Machine-learning estimates for materials that may not exist.

We ran an ML model of a dielectric-dependent hybrid + SOC on the SrTi0.5Hf0.5O3/KTaO3 heterojunction on a (001) SrTiO3 substrate (remark: this method failed a lab check) and found that its conduction band step from SrHf0.5Ti0.5O3 to KTaO3 is -0.99 eV.
When the SrHfO3/NaSbO3 heterojunction on a (001) SrTiO3 substrate is calculated with an ML model of a dielectric-dependent hybrid + SOC (remark: this method failed a lab check), the conduction band step from SrHfO3 to NaSbO3 is -3.55 eV.
We ran an ML model of a dielectric-dependent hybrid + SOC on the Bi0.5La0.5InO3/Pb0.5Sr0.5TiO3 heterojunction on a (001) KNbO3 substrate (remark: this method failed a lab check) and found that its conduction band step from La0.5Bi0.5InO3 to Sr0.5Pb0.5TiO3 is -1.25 eV.
We ran an ML model of a dielectric-dependent hybrid + SOC on the Ba0.5Ca0.5Zr0.75Ge0.25O3/PbHfO3 heterojunction on a (001) Ba0.5Sr0.5TiO3 substrate (remark: this method failed a lab check) and found that its conduction band step from Ba0.5Ca0.5Zr0.75Ge0.25O3 to PbHfO3 is -1.57 eV.
When the Bi0.5La0.5InO3/Sr0.5Ba0.5HfO3 heterojunction on a (001) KTaO3 substrate is calculated with an ML model of a dielectric-dependent hybrid + SOC (remark: this method failed a lab check), the conduction band step from La0.5Bi0.5InO3 to Ba0.5Sr0.5HfO3 is 0.71 eV.
We ran an ML model of a dielectric-dependent hybrid + SOC on PbHfO3/PbZr0.25Sn0.75O3 on NaTa0.25Nb0.75O3(001) (remark: this method failed a lab check) and found that its conduction band step from PbHfO3 to PbZr0.25Sn0.75O3 is 0.00 eV.
When NaTa0.5Sb0.5O3/LaAl0.75Y0.25O3 on PrScO3(001) is calculated with an ML model of a dielectric-dependent hybrid + SOC (remark: this method failed a lab check), the conduction band step from NaTa0.5Sb0.5O3 to LaAl0.75Y0.25O3 is 1.81 eV.
When the Na0.5K0.5SbO3/SrHfO3 heterojunction on a (001) PbTiO3 substrate is calculated with an ML model of a dielectric-dependent hybrid + SOC (remark: this method failed a lab check), the conduction band step from K0.5Na0.5SbO3 to SrHfO3 is 3.95 eV.
We ran an ML model of a dielectric-dependent hybrid + SOC on PbZr0.75Sn0.25O3/LaIn0.25Lu0.75O3 on CaTiO3(001) (remark: this method failed a lab check) and found that its conduction band step from PbZr0.75Sn0.25O3 to LaIn0.25Lu0.75O3 is 2.88 eV.
When Ba0.5Ca0.5ZrO3/Ba0.5Sr0.5Zr0.25Hf0.75O3 on Ba0.5Ca0.5ZrO3(001) is calculated with an ML model of a dielectric-dependent hybrid + SOC (remark: this method failed a lab check), the conduction band step from Ba0.5Ca0.5ZrO3 to Ba0.5Sr0.5Zr0.25Hf0.75O3 is 0.33 eV.
We ran an ML model of a dielectric-dependent hybrid + SOC on the La0.5Bi0.5Al0.75In0.25O3/Ag0.5K0.5SbO3 heterojunction on a (001) GdScO3 substrate (remark: this method failed a lab check) and found that its conduction band step from La0.5Bi0.5Al0.75In0.25O3 to K0.5Ag0.5SbO3 is -3.01 eV.
We ran an ML model of a dielectric-dependent hybrid + SOC on the β-In0.25Al0.75GaO3/β-AlGaO3 heterojunction on a (001) β-AlGaO3 substrate (remark: this method failed a lab check) and found that its conduction band step from β-Al0.75In0.25GaO3 to β-AlGaO3 is 0.58 eV.